Estimated by a model fitted to DFT

ML-HSE06 gives Cd on In's site next to Mg on In's site in bixbyite In2O3 [Ia-3] (remark: shallow levels aren't counted) a (1-/0) charge transition level above the VBM of 1.42 eV.
ML-estimated HSE06 gives N_{i} migration in 3C-SiC [F-43m, no. 216] (q = +3) a migration barrier of 2.48 eV.